tetragonal strontium zinc silicate (Sr2ZnSi2O7) in P42/mnm, (110) surface plane, from the bulk band edges | ML-DFT-r2SCAN | ionization potential: 6.53 eV